compound, method, remark, Schottky barrier to the conduction band [eV]
film of Re(10-11) on Bi2Te3(0001), ML-r2SCAN+rVV10 with HSE06 band edges, this method failed a lab check, -0.6